Estimated by a model fitted to DFT

With ML-estimated DFT-HSE06, we obtain for Sb on In's site next to a vacancy of Ga in InGaZnO4 (P2/m) (an ordered alloy) a binding energy (positive if they attract) (Sb_In(+2) + v_Ga(-2) → Sb_In–v_Ga(0)) of 1.49 eV. With ML-estimated DFT-HSE06, we obtain for the Y_Zr-K_i associate in monoclinic ZrO2 a binding energy (positive if they attract) (Y_Zr(0) + K_i(+1) → Y_Zr–K_i(+1)) of 0.2 eV.